* Cs3PaF8 [C2/c]: ML-DFT-r2SCAN (remark: without LO-TO splitting) highest zone-center phonon frequency 522 cm⁻¹
* Ca24 Hf3 Ir1 O32 [Pm-3m]: ML-r²SCAN0 (remark: without LO-TO splitting) highest zone-center phonon frequency 643 cm⁻¹
* B14 F6 Sr3 [Cmcm]: ML-DFT-r2SCAN (remark: without LO-TO splitting) highest zone-center phonon frequency 1225 cm⁻¹
* Au1 Cl16 Cs3 Hg6 [Cc]: ML-r²SCAN+rVV10 (remark: without LO-TO splitting) highest zone-center phonon frequency 348 cm⁻¹
* EuMn3CrSe3S2O23 [C2/m]: ML-r²SCAN+U (remark: without LO-TO splitting) highest zone-center phonon frequency 1091 cm⁻¹
* InH2Br [P-3m1]: ML-r²SCAN+rVV10 (remark: without LO-TO splitting) highest zone-center phonon frequency 2403 cm⁻¹
* K2 Li4 Mn3 S6 [P-1]: ML-DFT-r2SCAN (remark: without LO-TO splitting) highest zone-center phonon frequency 403 cm⁻¹
* Cu1 S7 Si1 Tb3 [P6$_3$]: ML-DFT-r2SCAN (remark: without LO-TO splitting) highest zone-center phonon frequency 556 cm⁻¹
* ZnWO4 [C2/c]: ML-r²SCAN+rVV10 (remark: without LO-TO splitting) highest zone-center phonon frequency 923 cm⁻¹
* Cl1 La2 Nd1 O4 [P4/mmm]: ML-DFT-r2SCAN (remark: without LO-TO splitting) highest zone-center phonon frequency 519 cm⁻¹
* Cu2 Mn3 Te4 [Pbcn]: ML-r²SCAN+rVV10 (remark: without LO-TO splitting) highest zone-center phonon frequency 213 cm⁻¹
* Cu2CoSiS4 [P31m]: ML-DFT-r2SCAN (remark: without LO-TO splitting) highest zone-center phonon frequency 525 cm⁻¹
* Ca3 Mg2 O8 [R-3m]: ML-PBEsol+U (remark: without LO-TO splitting) highest zone-center phonon frequency 929 cm⁻¹
* B1 Cu1 Mg2 Te4 [Pmn2$_1$]: ML-DFT-r2SCAN (remark: without LO-TO splitting) highest zone-center phonon frequency 461 cm⁻¹
* S6 Si1 V3 [P6$_3$/mcm]: ML-DFT-r2SCAN (remark: without LO-TO splitting) highest zone-center phonon frequency 450 cm⁻¹
* Ni2 Sn3 Ti3 [P3m1]: ML-DFT-r2SCAN (remark: without LO-TO splitting) highest zone-center phonon frequency 279 cm⁻¹
* Ca1 Ge1 [Cmcm]: ML-DFT-r2SCAN (remark: without LO-TO splitting) highest zone-center phonon frequency 229 cm⁻¹
* Ba1 Mg8 Ni3 O17 P2 [P2$_1$/m]: ML-r²SCAN0 (remark: without LO-TO splitting) highest zone-center phonon frequency 1041 cm⁻¹
* Au1 K1 Pu1 S3 [Cmcm]: ML-r²SCAN+rVV10 (remark: without LO-TO splitting) highest zone-center phonon frequency 315 cm⁻¹
* WSeO4 [C2]: ML-DFT-HSE06 (remark: without LO-TO splitting) highest zone-center phonon frequency 987 cm⁻¹
* Ni2 O6 Sb1 Zn1 [R-3m]: ML-DFT-r2SCAN (remark: without LO-TO splitting) highest zone-center phonon frequency 696 cm⁻¹
* Mo4 O3 Se5 [R3m]: ML-r²SCAN+rVV10 (remark: without LO-TO splitting) highest zone-center phonon frequency 592 cm⁻¹
* Cr1 H6 O6 Rb3 [R-3c]: ML-r²SCAN+U (remark: without LO-TO splitting) highest zone-center phonon frequency 3775 cm⁻¹
* F8 In1 Li2 Rh1 [P2$_1$2$_1$2]: ML-DFT-r2SCAN (remark: without LO-TO splitting) highest zone-center phonon frequency 614 cm⁻¹
* La6Cr4O12Se3 [Fd-3m]: ML-DFT-r2SCAN (remark: without LO-TO splitting) highest zone-center phonon frequency 659 cm⁻¹
* MnBeAlSe3 [Cm]: ML-DFT-r2SCAN (remark: without LO-TO splitting) highest zone-center phonon frequency 509 cm⁻¹
* Cs1 S7 Si1 Y1 Zn2 [P2$_1$]: ML-r²SCAN+rVV10 (remark: without LO-TO splitting) highest zone-center phonon frequency 604 cm⁻¹
* Cd1 O3 Ti1 [Pmc2$_1$]: ML-DFT-r2SCAN (remark: without LO-TO splitting) highest zone-center phonon frequency 779 cm⁻¹
* I6 O18 Rb2 Ti1 [R-3]: ML-DFT-r2SCAN (remark: without LO-TO splitting) highest zone-center phonon frequency 848 cm⁻¹
* RbMgH3 [Pm-3m]: ML-DFT-r2SCAN (remark: without LO-TO splitting) highest zone-center phonon frequency 1093 cm⁻¹
* Nb1 O4 Sm1 [P2/c]: ML-DFT-r2SCAN (remark: without LO-TO splitting) highest zone-center phonon frequency 797 cm⁻¹
* Nb3 Ni2 S10 Ta1 [P-6]: ML-r²SCAN+rVV10 (remark: without LO-TO splitting) highest zone-center phonon frequency 428 cm⁻¹